Q: What does ML-r2SCAN+rVV10 give for the α-cristobalite-structured SiO₂(101)–CuAu(101) interface (remark: this method failed a lab check)?
A: The contact angle is 140 deg.

Task: estimate the ML-r2SCAN+rVV10 result for the brookite-structured TiO₂(001)–AgMg(110) interface (remark: this method failed a lab check).
Answer: contact angle 69 deg

Q: What does ML-r2SCAN+rVV10 give for the MgF₂(110)–Ca(001) interface (remark: this method failed a lab check)?
A: The contact angle is 63 deg.

Q: What does ML-r2SCAN+rVV10 give for the Si-ended La₂SiO₅(010)–Ca(001) interface (remark: this method failed a lab check)?
A: The contact angle is 21 deg.

Q: What does ML-r2SCAN+rVV10 give for the Ca-ended CaTiO₃(010)–Ir(001) interface (remark: this method failed a lab check)?
A: The contact angle is 128 deg.

Task: estimate the ML-r2SCAN+rVV10 result for Mo(110) on W2C(101) (ζ-Fe2N structure) (remark: this method failed a lab check).
Answer: contact angle 64 deg

Q: What does ML-r2SCAN+rVV10 give for the IrO₂(100)–Al(001) interface (remark: this method failed a lab check)?
A: The contact angle is 0 deg.

Q: What does ML-r2SCAN+rVV10 give for the Li₃PO₄(110)–Ir(111) interface (remark: this method failed a lab check)?
A: The contact angle is 141 deg.

Task: estimate the ML-r2SCAN+rVV10 result for Sn(100) on Si-ended Ti3SiC2(0001) (312 MAX structure) (remark: this method failed a lab check).
Answer: contact angle 0 deg

Q: What does ML-r2SCAN+rVV10 give for the Ru-ended RuSi(111)–Ir(111) interface (remark: this method failed a lab check)?
A: The contact angle is 66 deg.

Task: estimate the ML-r2SCAN+rVV10 result for the W₂C(101)–Cu₃Au(111) interface (remark: this method failed a lab check).
Answer: contact angle 13 deg

Q: What does ML-r2SCAN+rVV10 give for the PdSi(111)–Sn(100) interface (remark: this method failed a lab check)?
A: The contact angle is 0 deg.

Task: estimate the ML-r2SCAN+rVV10 result for the C49-structured TiSi₂(001)–CuZn(110) interface (remark: this method failed a lab check).
Answer: contact angle 51 deg

Task: estimate the ML-r2SCAN+rVV10 result for the SrF₂(110)–Ir(111) interface (remark: this method failed a lab check).
Answer: contact angle 145 deg

Task: estimate the ML-r2SCAN+rVV10 result for the Y₂SiO₅(001)–AgMg(110) interface (remark: this method failed a lab check).
Answer: contact angle 88 deg

Task: estimate the ML-r2SCAN+rVV10 result for the W₂B(101)–Mo(110) interface (remark: this method failed a lab check).
Answer: contact angle 54 deg

Q: What does ML-r2SCAN+rVV10 give for the B-ended TaB₂(0001)–V(110) interface (remark: this method failed a lab check)?
A: The contact angle is 24 deg.

Task: estimate the ML-r2SCAN+rVV10 result for TiAl(101) on LiTaO3(10−10) (lithium niobate structure) (remark: this method failed a lab check).
Answer: contact angle 98 deg

Q: What does ML-r2SCAN+rVV10 give for the TaN-ended ε-TaN-structured TaN(112̄1)–Pd(001) interface (remark: this method failed a lab check)?
A: The contact angle is 41 deg.

Task: estimate the ML-r2SCAN+rVV10 result for Bi(0001) on La2SiO5(100) (X1 oxyorthosilicate structure) (remark: this method failed a lab check).
Answer: contact angle 71 deg

Task: estimate the ML-r2SCAN+rVV10 result for the YAlO₃(100)–Tl(0001) interface (remark: this method failed a lab check).
Answer: contact angle 74 deg

Q: What does ML-r2SCAN+rVV10 give for V(110) on VB(111) (CrB structure) (remark: this method failed a lab check)?
A: The contact angle is 26 deg.

Q: What does ML-r2SCAN+rVV10 give for the Li₃PO₄(010)–CuPd(110) interface (remark: this method failed a lab check)?
A: The contact angle is 129 deg.

Q: What does ML-r2SCAN+rVV10 give for the ZnTiO₃(101̄4)–Os(0001) interface (remark: this method failed a lab check)?
A: The contact angle is 123 deg.